Surrogate-model predictions

Task: estimate the ML-predicted r2SCAN+rVV10 result for AcH2(111) on top of Li(100).
Answer: work of separation 1 J/m²

Task: estimate the ML-predicted r2SCAN+rVV10 result for LiF(100) on top of Rh2S3(100).
Answer: work of separation 0.3 J/m²